Machine-learning estimates, not calculations

When P-6m2 WC(10-10) on Fm-3m GeTe(110) is calculated with surrogate r2SCAN+rVV10 (remark: this method failed a lab check: work of separation), the work of separation is 1.33 J/m2.
When the cubic V(110)/tetragonal Ti2N(110) interface is calculated with surrogate r2SCAN+rVV10, the work of separation is 3.9 J/m2.
We ran surrogate r2SCAN+rVV10 on Cmc21 BaMgF4(010) on I4mm BaSrTi2O6(110) [perovskite (100)] and found that its work of separation is 0.79 J/m2.
We ran surrogate r2SCAN+rVV10 on the hexagonal Cd(10-10)/orthorhombic IrSi(010) interface and found that its work of separation is 2.35 J/m2.
We ran surrogate r2SCAN+rVV10 on Sr(001) in contact with Ni2Si(101) (Co2Si type) (remark: this method has passed no lab check, and failed one on pairs that react) and found that its work of separation is 2.1 J/m2.
When the cubic ScPt(111)/hexagonal AlB2(10-12) interface is calculated with surrogate r2SCAN+rVV10, the work of separation is 2.99 J/m2.
We ran surrogate r2SCAN+rVV10 on the cubic Ta(100)/cubic CoSi2(111) interface and found that its work of separation is 4.47 J/m2.
When the cubic VN(100)/cubic VH2(111) interface is calculated with surrogate r2SCAN+rVV10, the work of separation is 1.86 J/m2.
When the hexagonal WN(10-10)/monoclinic TaSb2(10-1) interface is calculated with surrogate r2SCAN+rVV10, the work of separation is 0.63 J/m2.
When the tetragonal Nb5Si3(101)/monoclinic MoO2(010) interface is calculated with surrogate r2SCAN+rVV10, the work of separation is 2.78 J/m2.
When the cubic TmAu(111)/trigonal V6C5(0001) interface is calculated with surrogate r2SCAN+rVV10, the work of separation is 3.55 J/m2.
When Pm-3m ZrRu(100) on I-42m Zr3GeO8(001) is calculated with surrogate r2SCAN+rVV10 (remark: this method failed a lab check: work of separation), the work of separation is 3.95 J/m2.